Formula	Functional	Remark	WF_eff [eV]
crystalline TaV/amorphous HfSiO4	ML-r2SCAN	a learned potential made the glass; this method failed a lab check	4.1
Ru3Hf/amorphous ZrO2	ML-r2SCAN	a learned potential made the glass; this method failed a lab check	4.2
Pb3Pt/amorphous HfO2	ML-r2SCAN	a learned potential made the glass; this method failed a lab check	4.1
largely disordered Sc3Os/amorphous ZrO2	ML-r2SCAN	a learned potential made the glass; this method failed a lab check	3.5
Zr3Nb on amorphous SiO2	ML-r2SCAN	a learned potential made the glass; this method failed a lab check	3.7
largely disordered La3Cu/amorphous Al2O3	ML-r2SCAN	a learned potential made the glass; this method failed a lab check	3.3
crystalline V3AlN4/amorphous HfO2, interfacial oxygen 4.5 nm⁻²	ML-r2SCAN	a learned potential made the glass; this method failed a lab check	5.1
crystalline MoAlC2 on amorphous Al2O3 with 2 O/nm² between them	ML-r2SCAN	a learned potential made the glass; this method failed a lab check	3.8